Estimates, from a fitted model

# ML-estimated band gap [eV]; ML-estimated highest phonon frequency [cm⁻¹]; ML-estimated thermal conductivity [W/(m K)]; ML-estimated Debye temperature [K]
Cu3NbS3.89Se0.11 = 2.6 432 3.7 290
Cs₂GeBr₆ = 2.4 238 0.53 120
MoRb₂Se₄ = 1.8 359 0.9 130
Cs₃Ta₃(BO₆)₂ = 4.1 1268 1.9 370
NiC₂(OP)₂ = 2.0 1827 7.4 300
Sr₂NiSeO₆ = 3.6 780 2.5 390
Ca₀.₉₉Mg₀.₀₁H₄SeO₆ = 5.6 2488 1.4 360
Sn₀.₉₉₆₆Te₀.₉S₀.₁ = 0.27 89.5 1.5 200
Bi0.05As0.95S = 2.0 383 1.1 180
Sc₃LiHgS₆ = 1.9 402 1.7 290
Zn0.1Cd0.9AlAsS = 2.3 416 4.2 290
CdSb0.25As0.75 = 0.53 209 1.3 200
Ta₆.₈₆Nb₀.₁₄Cu₃O₁₉ = 2.6 890 3.3 390
Ca₂AlCr₀.₈₅Mo₀.₁₅O₅ = 2.7 815 3.7 570
Ga₃Ag₃Os₂Cl₄O₈ = 2.3 846 1.4 210
K₀.₁₅Cs₀.₈₅F = 9.6 191 0.62 180
Ni₀.₃₈Mg₀.₆₂O = 4.0 541 14 760
Cd0.65Mg0.35S = 3.2 345 4.7 250
Eu₀.₃₇Cu₁.₄₈Zn₁.₁SiS₄.₁ = 2.6 515 1.4 320
Cs₂FeGe₃Se₈ = 1.8 319 0.68 160
Cd₃O₂Cl₂ = 3.3 469 2.3 230
CdLiRbS₂ = 2.9 354 1.7 260
ZnGa₂Se₃.₈₄S₀.₁₆ = 2.5 305 3.2 260
Cs₂AgBi₀.₃₈Sb₀.₆₂Br₆ = 2.1 189 0.34 140
BaAlPO₅ (space group #152) = 7.0 1157 2.3 440
SmZn₃P₃ (space group #194) = 0.58 334 3.2 360
Si₃MoH₃I₂O₂ = 2.4 2140 2.1 190
Tl₂Hg₂SnCl₈ = 3.2 316 0.31 120
Cd₀.₈Hg₀.₂Ga₂S₄ = 3.2 371 1.9 270
Al1.99Ga0.01O3 = 8.8 784 24 1000
NaHfAgSe₃ = 1.4 217 0.66 180
In₂AgTe₃Cl = 1.4 229 0.51 140